Machine-learning estimates, not calculations

[ML-r²SCAN+rVV10] cubic TaN (100)/NbAs (001) interface: interface separation energy = 3.27 J m-2
[ML-r²SCAN+rVV10] Ta2C (0001)/AlGaAs2 (001) [zincblende (100)] interface (remark: this method failed a lab check: work of separation): interface separation energy = 2.61 J m-2
[ML-r²SCAN+rVV10] Cr3C2 (001)/VIr3 (110) interface: interface separation energy = 5.53 J m-2
[ML-r²SCAN+rVV10] Li2Se (111)/RbSmS2 (0001) interface: interface separation energy = 0.27 J m-2
[ML-r²SCAN+rVV10] I4/mmm Ba2ZrO4(001) on P63/mmc YCuO2(11-20): interface separation energy = 1.36 J m-2
[ML-r²SCAN+rVV10] Fm-3m Cu(110) on P3121 GaPO4(10-12) (remark: this method failed a lab check: work of separation): interface separation energy = 1.54 J m-2
[ML-r²SCAN+rVV10] Fe4N (111)/ThTe (111) interface: interface separation energy = 3.01 J m-2
[ML-r²SCAN+rVV10] P63/mmc Zn(0001) on R-3c ScBO3(10-14) (remark: this method failed a lab check: work of separation): interface separation energy = 0.55 J m-2
[ML-r²SCAN+rVV10] LuS (100)/Lu2O3 (100) interface (remark: this method failed a lab check: work of separation): interface separation energy = 1.26 J m-2
[ML-r²SCAN+rVV10] ZrW2 (110)/CoSi2 (110) interface: interface separation energy = 5.2 J m-2
[ML-r²SCAN+rVV10] P6/mmm FeSn(20-21) on R-3c Ga2O3(01-12) (remark: this method failed a lab check: work of separation): interface separation energy = 1.26 J m-2
[ML-r²SCAN+rVV10] P42/mnm SnO2(100) on P-3m1 CaCd2Sb2(0001): interface separation energy = 0.68 J m-2
[ML-r²SCAN+rVV10] I41/amd YSi2(001) on R-3m As(0001): interface separation energy = 0.6 J m-2
[ML-r²SCAN+rVV10] Hf2Te (001)/As2Te3 (001) interface (remark: this method failed a lab check: work of separation): interface separation energy = 0.87 J m-2
[ML-r²SCAN+rVV10] P6/mmm NbB2(10-11) on Fm-3m BaF2(111) (remark: this method failed a lab check: work of separation): interface separation energy = 0.64 J m-2
[ML-r²SCAN+rVV10] K (110) deposited on Ta-terminated ε-Fe2N-structured Ta2N (0001) (remark: this method has passed no lab check, and failed one on pairs that react): work of interfacial separation per unit area = 1.17 J m-2
[ML-r²SCAN+rVV10] Im-3m Na(110) on Pm-3m LaAlO3(110) (remark: this method failed a lab check: work of separation): interface separation energy = 0.73 J m-2
[ML-r²SCAN+rVV10] Sm2O2S (0001)/CdF2 (111) interface: interface separation energy = 1.6 J m-2
[ML-r²SCAN+rVV10] NdRhO3 (001)/NaLuS2 (10-14) interface: interface separation energy = 1.16 J m-2
[ML-r²SCAN+rVV10] P-3m1 Co2AlSi2(11-20) on Fm-3m SrSe(100) (remark: this method failed a lab check: work of separation): interface separation energy = 0.79 J m-2
[ML-r²SCAN+rVV10] SrIn2P2 (0001)/RbLaO2 (0001) interface: interface separation energy = 0.44 J m-2
[ML-r²SCAN+rVV10] Mg (0001)/PtO2 (110) interface (remark: this method failed a lab check: work of separation): interface separation energy = 4.7 J m-2
[ML-r²SCAN+rVV10] NbO (100)/ScAuSn (100) interface (remark: this method failed a lab check: work of separation): interface separation energy = 2.27 J m-2
[ML-r²SCAN+rVV10] Co2FeGa (100)/OsAs2 (010) interface (remark: this method failed a lab check: work of separation): interface separation energy = 2.79 J m-2